Estimates for ideal, clean interfaces

ML-r2SCAN+rVV10 run on V2C(010) [Pbcn] on BaMg2Sb2(10-11) [P-3m1] (remark: this method failed a lab check: work of separation) finished: ideal work of separation = 1.74 J/m²
ML-r2SCAN+rVV10 run on ScS(100) [Fm-3m] on BiS2(110) [C2/m] (remark: this method failed a lab check: work of separation) finished: ideal work of separation = 1.02 J/m²
ML-r2SCAN+rVV10 run on NiTe2(0001) [P-3m1] on NbN(10-10) [P-6m2] finished: ideal work of separation = 0.47 J/m²
ML-r2SCAN+rVV10 run on P63/mmc Ru(10-11) on Pnma NiGe(101) finished: ideal work of separation = 4.21 J/m²
ML-r2SCAN+rVV10 run on Pd(111) [Fm-3m] on Co2AlSi2(11-20) [P-3m1] finished: ideal work of separation = 4.07 J/m²
ML-r2SCAN+rVV10 run on PrPt2(100) [Fd-3m] on LaN(100) [Fm-3m] (remark: this method failed a lab check: work of separation) finished: ideal work of separation = 2.17 J/m²
ML-r2SCAN+rVV10 run on LaCu2(0001) [P6/mmm] on GaSe(0001) [P-6m2] (remark: this method failed a lab check: work of separation) finished: ideal work of separation = 0.83 J/m²
ML-r2SCAN+rVV10 run on BiOBr(001) [P4/nmm] on ZnCl2(100) [Pna21] finished: ideal work of separation = 0.24 J/m²